| compound | symmetry | method | electron polaron binding [meV] |
|---|---|---|---|
| CaSeF | P6$_3$/mmc, #194 | ML-r²SCAN | 91 |
| RbCd$_2$AlS$_4$ | I$\bar{4}$2m, #121 | ML-r²SCAN | 33 |
| BeF2 | I41/amd | ML-r²SCAN | 263 |
| AgZnGaTe$_3$ | P2$_1$, #4 | ML-r²SCAN | 3 |
| Cs$_3$As$_2$F$_9$ | P$\bar{3}$m1, #164 | ML-r²SCAN | 248 |
| Y$_2$SeF$_4$ | P$\bar{1}$, #2 | ML-r²SCAN | 190 |
| LiMg$_2$GaS$_4$ | I$\bar{4}$2m, #121 | ML-r²SCAN | 50 |
| Li$_2$SrSiO$_4$ | P6$_3$cm, #185 | ML-r²SCAN | 173 |
| Zn3Si2O7 | C2221 | ML-r²SCAN | 126 |
| Sc2SiTe4 | C2/m | ML-r2SCAN+rVV10 and r2SCAN | 13 |
| Cs$_2$MnZnF$_6$ | Cc, #9 | ML-r²SCAN | 147 |
| Sc3H9W2O15 | P63/m | ML-r²SCAN | 369 |